# Properties predicted by machine learning for real and hypothetical materials

When Co4Y3 (space group Pm) is calculated with ML-r²SCAN, the unscreened Drude plasma frequency ħω_p is 1.61 eV.